Surrogate-model predictions

Q: What does ML-estimated HSE06 give for Au on Si's site next to Sn on Si's site in 4H-SiC?
A: The binding energy for E_F pinned at the conduction band's bottom is -0.03 eV.

Q: What does ML-HSE06 give for interstitial F next to interstitial K in monoclinic HfO2 (remark: shallow levels aren't counted)?
A: The +1/0 thermodynamic level below the CBM is 4.66 eV.

Q: What does ML-estimated HSE06 give for Sn on Ga's site next to interstitial Cl in hexagonal GaN?
A: The energy gain upon Sn_Ga(+1) + Cl_i(-1) → Sn_Ga–Cl_i(0) is 0.6 eV.

Q: What does ML-HSE06 give for Te on Si's site next to interstitial Cu in silicon (remark: shallow levels aren't counted)?
A: The +2/+1 level, VBM-referenced is 0.32 eV.

Task: estimate the estimated HSE06 result for As on O's site next to interstitial H in HfZrO4 (Pc) (an ordered alloy) (remark: shallow levels aren't counted).
Answer: transition level below conduction band (+8/+6) 4.71 eV

Q: What does surrogate HSE06 give for a Sc atom occupying a Ga site beside a Cu_Ga substitution in beta-Ga2O3 (C2/m)?
A: The binding energy (positive if they attract) (Cu_Ga(+1) + Sc_Ga(0) → Cu_Ga–Sc_Ga(+1)) is 0.06 eV.

Q: What does ML-predicted HSE06 give for C on O moving with a neighbouring V_O [0] in In2O3 (Ia-3) (bixbyite)?
A: The rate-limiting migration barrier is 2.05 eV.

Task: estimate the ML-estimated HSE06 result for one As atom in place of a host C atom and an interstitial K atom on neighbouring sites in C (Fd-3m).
Answer: complex binding energy for total charge -1 1.61 eV